Values estimated by a neural network for real and hypothetical materials:

Compound & Theory & Remark & Schottky barrier height for holes [eV] \\
\hline
Ir (111) (Fm-3m)/CsPbCl3 (100) (Pm-3m) & ML-r2SCAN+rVV10 with HSE06 band edges & this method failed a lab check & 0.53 \\
Sn (110) (I41/amd)/SrMg2As2 (0001) (P-3m1) & ML-r2SCAN+rVV10 with HSE06 band edges & this method failed a lab check & 0.70 \\
W (110) (Pm-3n)/SrBi2O4 (100) (C2/m) & ML-r2SCAN+rVV10 with HSE06 band edges & this method failed a lab check & 3.09 \\
Ru (0001) (P63/mmc)/Ca2NI (10-14) (R-3m), coincidence cell 2 & ML-r2SCAN+rVV10 with HSE06 band edges & this method failed a lab check & 1.74 \\